The (110) surface plane of strontium rhodium sulfide (Sr2Rh3S3) (space group Immm) was studied in ML-r²SCAN, where its γ_surf equals 0.77 J/m2.